{"compound": "MgZnNP", "space_group": "P2₁2₁2₁", "method": "ML-DFT-r2SCAN", "elastic shear modulus [GPa]": 56}